# A fitted model's guesses (not simulated directly)

| compound | symmetry | case | theory | remark | transition level above valence band (0/-1) [eV] |
|---|---|---|---|---|---|
| Ga2Te3 | Cc | Sb on Te's site | ML-r²SCAN+rVV10 with HSE06 band edges | further charges may be stable | 0.09 |
| rhombohedral SnGeTe<sub>2</sub> | No. 160 | nitrogen replacing tellurium (NTe) | ML-HSE06 | further charges may be stable | 0.01 |
| tetragonal BaSrAg<sub>2</sub>S<sub>2</sub>F<sub>2</sub> | No. 99 | fluorine vacancy (VF) | ML-DD-RSH-CAM | further charges may be stable | 3.46 |
| monoclinic AgVO<sub>3</sub> | No. 8 | silicon replacing vanadium (Si<sub>V</sub>) | ML-HSE06 | further charges may be stable | 0.80 |
| Sc2Si2O7 | C2/m | F on O's site | ML-r²SCAN with HSE06 band edges | further charges may be stable | 5.69 |
| RbF·H2O | Pnma | O vacancy | ML-HSE06 | further charges may be stable | 6.87 |
| tetragonal Ag<sub>2</sub>CdO<sub>4</sub> | No. 88 | nitrogen replacing oxygen (NO) | ML-HSE06 | further charges may be stable | 2.08 |
| orthorhombic Ca<sub>2</sub>Ge<sub>5</sub>N<sub>8</sub> | No. 31 | zirconium replacing germanium (ZrGe) | ML-r²SCAN with HSE06 band edges | further charges may be stable | 3.74 |
| RbErHgTe3 | Cmcm | Li on Hg's site | ML-HSE06 | further charges may be stable; 4f levels left out | 0.02 |
| orthorhombic InAlN<sub>2</sub> | No. 33 | indium vacancy (VIn) | ML-r²SCAN with HSE06 band edges | further charges may be stable | 1.63 |
| orthorhombic SrZr<sub>2</sub>O<sub>5</sub> | No. 65 | indium replacing strontium (InSr) | ML-HSE06 | further charges may be stable | 3.35 |
| tetragonal SrCu<sub>2</sub>O<sub>2</sub> | No. 141 | interstitial hydrogen atom (H<sub>i</sub>) | ML-r²SCAN with HSE06 band edges | further charges may be stable | 2.12 |
| Tl2TeMo2PtO11 | P21/c | N on O's site | ML-r²SCAN with HSE06 band edges | further charges may be stable | 1.14 |
| BeSe | F-43m | F on Se's site | ML-HSE06 | further charges may be stable | 3.05 |
| Li2AlInSn2Se8 | P4/mmm | Al vacancy | ML-HSE06 | further charges may be stable | 0.69 |
| BiSnSbO6 | P-31c | C on Sb's site | ML-HSE06 | further charges may be stable | 0.46 |